Neural-network predictions

With ML-r2SCAN+rVV10, we obtain for amorphous Se82Sb13S5 (remark: a learned potential made the glass) a formation energy of 0.03 eV per atom.
Calculations on amorphous Zr51Y25Te13Nb11 oxide with ML-r2SCAN+rVV10 (remark: a learned potential made the glass) yield a formation energy of -3.29 eV per atom.
Calculations on amorphous Se47Sb29As18In6 with ML-r2SCAN+rVV10 (remark: a learned potential made the glass) yield a formation energy of -0.16 eV per atom.
Calculations on amorphous Se47Si34Sb19 with ML-r2SCAN+rVV10 (remark: a learned potential made the glass) yield a formation energy of -0.19 eV per atom.
With ML-r2SCAN+rVV10, we obtain for amorphous Y2O3-HfO2-Al2O3 (molar ratio 32.4:59.2:8.5) (remark: a learned potential made the glass) a formation energy of -3.75 eV per atom.
Calculations on amorphous Co64Ga23Zr7B6 with ML-DFT-r2SCAN (remark: a learned potential made the glass) yield a formation energy of -0.06 eV per atom.
With ML-r2SCAN+rVV10, we obtain for amorphous Si56Al40La4 oxynitride with 27% N (remark: a learned potential made the glass) a formation energy of -2.52 eV per atom.
Calculations on amorphous Hf61Ga27Ti12 oxide with ML-r2SCAN+rVV10 (remark: a learned potential made the glass) yield a formation energy of -3.29 eV per atom.
Calculations on amorphous SiO2-BaO-TiO2-MgO (molar ratio 62:28:6:4) with ML-r2SCAN+rVV10 (remark: a learned potential made the glass) yield a formation energy of -3.12 eV per atom.
With ML-r2SCAN+rVV10, we obtain for amorphous Te63Si30Ge7 (remark: a learned potential made the glass) a formation energy of 0.03 eV per atom.
Calculations on amorphous La2O3-Al2O3 (molar ratio 53:47) with ML-r2SCAN+rVV10 (remark: a learned potential made the glass) yield a formation energy of -3.52 eV per atom.
With ML-r2SCAN+rVV10, we obtain for amorphous O57Si20B17N6 (3.048 g/cc) (remark: a learned potential made the glass) a formation energy of -1.98 eV per atom.
With ML-r2SCAN+rVV10, we obtain for amorphous Nb2O5-Al2O3-HfO2 (molar ratio 35.2:24.8:40) (remark: a learned potential made the glass) a formation energy of -3.16 eV per atom.
Calculations on amorphous Se63Ge26Sn11 with ML-r2SCAN+rVV10 (remark: a learned potential made the glass) yield a formation energy of -0.23 eV per atom.
Calculations on amorphous ZrO2-SiO2 (molar ratio 75:25) with ML-r2SCAN+rVV10 (remark: a learned potential made the glass) yield a formation energy of -3.47 eV per atom.
With ML-DFT-r2SCAN, we obtain for Co85B11Ti4 glass (remark: a learned potential made the glass) a formation energy of 0.05 eV per atom.
With ML-r2SCAN+rVV10, we obtain for amorphous P2O5-SiO2 (molar ratio 46:54) (remark: a learned potential made the glass) a formation energy of -2.48 eV per atom.
Calculations on Co64Fe14Nb13Ti9 glass with ML-DFT-r2SCAN (remark: a learned potential made the glass) yield a formation energy of 0.02 eV per atom.
With ML-r2SCAN+rVV10, we obtain for amorphous Hf0.64La0.36O1.69N0.09 (remark: a learned potential made the glass) a formation energy of -3.66 eV per atom.
With ML-r2SCAN+rVV10, we obtain for amorphous Te31Ge29S21Se19 (remark: a learned potential made the glass) a formation energy of -0.11 eV per atom.
Calculations on amorphous Mg46Sb28Se20Al6 with ML-r2SCAN+rVV10 (remark: a learned potential made the glass) yield a formation energy of -0.65 eV per atom.
With ML-r2SCAN+rVV10, we obtain for amorphous Si62Mo23Ti15 oxide (remark: a learned potential made the glass) a formation energy of -2.82 eV per atom.
Calculations on amorphous W71Si13As8Ca8 oxide with ML-r2SCAN+rVV10 (remark: a learned potential made the glass) yield a formation energy of -2.32 eV per atom.
With ML-r2SCAN+rVV10, we obtain for amorphous Si0.59Al0.24Ta0.17O1.31N0.44 (remark: a learned potential made the glass) a formation energy of -2.48 eV per atom.
Calculations on amorphous Si45Li29P26 oxide with ML-r2SCAN+rVV10 (remark: a learned potential made the glass) yield a formation energy of -2.71 eV per atom.
Calculations on amorphous Al63K22Si15 oxide with ML-r2SCAN+rVV10 (remark: a learned potential made the glass) yield a formation energy of -3.04 eV per atom.
Calculations on amorphous Sb60Se25Al15 with ML-r2SCAN+rVV10 (remark: a learned potential made the glass) yield a formation energy of -0.21 eV per atom.
With ML-r2SCAN+rVV10, we obtain for amorphous C65Ge20N11H4 at 2.891 g/cm³ (remark: a learned potential made the glass) a formation energy of 0.35 eV per atom.
With ML-r2SCAN+rVV10, we obtain for amorphous Si54W46 oxide (remark: a learned potential made the glass) a formation energy of -2.53 eV per atom.
Calculations on amorphous Si63C25Al12 (2.613 g/cc) with ML-r2SCAN+rVV10 (remark: a learned potential made the glass) yield a formation energy of 0.17 eV per atom.
Calculations on Fe66Ti22B8Si4 glass with ML-DFT-r2SCAN (remark: a learned potential made the glass) yield a formation energy of -0.03 eV per atom.
Calculations on amorphous P2O5-Y2O3 (molar ratio 65:35) with ML-r2SCAN+rVV10 (remark: a learned potential made the glass) yield a formation energy of -2.94 eV per atom.